Surrogate-model predictions

Within ML-HSE06, H on C's site next to In on Si's site in 3C-SiC is found to have a pair binding energy at total charge 0 of 1.92 eV.
Within estimated HSE06, a single Mn atom replacing Zn directly beside a single W atom replacing In in InGaZnO4 (space group P2/m) (an ordered alloy) is found to have a Fermi-level-dependent binding energy at the conduction band's bottom of 0.07 eV.
A H_i interstitial beside substitutional Se on the O sublattice in monoclinic HfO2 (space group P21/c) was studied in surrogate HSE06, where its binding energy (attraction positive) for Se_O(0) + H_i(+1) → Se_O–H_i(+1) equals 0.35 eV.
The Ag_Si-Sb_Si pair in silicon was studied in ML-predicted HSE06, where its energy lowering upon pairing, Ag_Si(-2) + Sb_Si(+1) → Ag_Si–Sb_Si(-1) equals 1.09 eV.